Surrogate-model predictions

We ran ML-predicted r²SCAN+rVV10 on a CuPd(110) coating on α-cristobalite-type SiO<sub>2</sub>(101) (remark: this method failed a lab check: a work of adhesion's change between two substrates) and found that its work of separation is 0.35 J/m2.